Crystal & Functional & Remark & Electron Schottky barrier [eV] \\
\hline
β-Ga$_{2}$O$_{3}$(001)–CaPb$_{3}$ interface & ML-r2SCAN with HSE06 band edges & this method failed a lab check & 0.2 \\